ML-r2SCAN gives the (201) surface of Cs4BiSb3 (P-1) a γ_surf of 0.16 J m⁻².
ML-r2SCAN gives Ta7WSi16 (P222) an estimated band gap of 0.00 eV.